Machine-learning estimates, not calculations

Crystal, Space group, Case, Theory, Remark, Result
4H-SiC, P6_3mc, "migration of the Bi_C–V_C pair, 1+ charge state", ML-estimated r²SCAN, -, migration barrier 6.15 eV
sapphire (Al2O3), -, Li in an interstitial position adjacent to a Hf substitutional on Al, ML-estimated HSE06, shallow levels aren't counted, double acceptor level (-/2-) above Ev 7.91 eV
rutile GeO2, P4_2/mnm, Ge vacancy adjacent to a S substitutional on O, ML-predicted HSE06, -, pair binding energy (positive if bound) for S_O^{0} + V_Ge^{2-} -> (S_O–V_Ge)^{2-} 3.29 eV
wurtzite GaN, -, W substitutional on Ga adjacent to a P substitutional on N, estimated HSE06, shallow levels aren't counted, donor level (+/0) above Ev 2.81 eV
zinc-blende InP, F-43m, Cd on In's site next to Sr on In's site, ML-estimated HSE06, shallow levels aren't counted, transition level (0/2-) above Ev 0.41 eV
c-BN, -, Ta substitutional on B adjacent to a C substitutional on N, ML-HSE06, -, pair binding energy (positive if bound) for C_N^{-} + Ta_B^{+} -> (C_N–Ta_B)^{0} 1.14 eV
cubic BAs, -, Cl in an interstitial position adjacent to a La substitutional on B, ML-HSE06, -, pair binding energy (positive if bound) for La_B^{0} + Cl_i^{-} -> (La_B–Cl_i)^{-} 0.52 eV
HfZrO4, Pc, "N on O's site next to Y on Hf's site, an ordered alloy", ML-predicted HSE06, -, pair binding energy (positive if bound) for neutral pair from neutral constituents 1.51 eV
monoclinic HfO2, P2_1/c, Y substitutional on Hf adjacent to a Na substitutional on Hf, estimated HSE06, -, pair binding energy (positive if bound) for Na_Hf^{-} + Y_Hf^{-} -> (Na_Hf–Y_Hf)^{2-} 0.18 eV
c-Si, -, Mn in an interstitial position adjacent to K on a lattice site, ML-HSE06, -, pair binding energy (positive if bound) for K_Si^{+} + Mn_i^{+} -> (K_Si–Mn_i)^{2+} 1.23 eV
bixbyite Y2O3, Ia-3, "diffusion of interstitial W, neutral charge state", ML-estimated r²SCAN, -, migration barrier 1.78 eV
α-SnO, P4/nmm, interstitial H next to interstitial Li, ML-estimated HSE06, -, pair binding energy (positive if bound) for H_i^{+} + Li_i^{+} -> (H_i–Li_i)^{2+} -0.03 eV
rutile TiO2, P4_2/mnm, S substitutional on O adjacent to a Ba substitutional on Ti, ML-predicted HSE06, -, pair binding energy (positive if bound) for neutral pair from neutral constituents 1.82 eV
wurtzite ZnO, P63mc, C on O's site next to S on O's site, ML-estimated HSE06, -, pair binding energy (positive if bound) for C_O^{4+} + S_O^{0} -> (C_O–S_O)^{4+} 0.79 eV
baddeleyite (ZrO2), -, La substitutional on Zr adjacent to a B substitutional on Zr, ML-estimated HSE06, -, pair binding energy (positive if bound) for B_Zr^{2+} + La_Zr^{0} -> (B_Zr–La_Zr)^{2+} 1.54 eV
quartz (SiO2), P3_221, P substitutional on Si adjacent to a P substitutional on O, ML-predicted HSE06, -, pair binding energy (positive if bound) for P_O^{-} + P_Si^{+} -> (P_O–P_Si)^{0} 2.56 eV
zircon-type HfSiO4, I4_1/amd, "diffusion of interstitial Ag, 2+ charge state", ML-estimated r²SCAN, -, migration barrier 0.31 eV
diamond (C), -, S on a lattice site adjacent to Ag on a lattice site, surrogate HSE06, -, pair binding energy (positive if bound) for Ag_C^{2-} + S_C^{0} -> (Ag_C–S_C)^{2-} 4.45 eV
2H-AlN, -, Al vacancy adjacent to a Li substitutional on Al, ML-predicted HSE06, shallow levels aren't counted, triple acceptor level (2-/3-) above Ev 2.9 eV